Estimated by a model fitted to DFT

At the surrogate HSE06 level, a substitutional chlorine atom complexed with an oxygen interstitial defect in Si (remark: shallow levels aren't counted) shows a (1+/2+) defect level above the top of the valence band of 0.41 eV. At the ML-HSE06 level, barium replacing hafnium complexed with potassium replacing hafnium in monoclinic HfO₂ [P2₁/c, No. 14] (remark: shallow levels aren't counted) shows a (5−/3−) defect level above the top of the valence band of 2.57 eV.